Crystal & Theory & Remark & Electron barrier [eV] \\
\hline
Fm-3m CaS(100) contacted by Pm-3m PdCu$_3$(100) & ML-r2SCAN+rVV10 with HSE06 band edges & this method failed a lab check & 0.95 \\
R-3m PdCoO2(0001) on Cmce Bi2TeO6(110) & ML-r2SCAN+rVV10 with HSE06 band edges & this method failed a lab check & 0.47 \\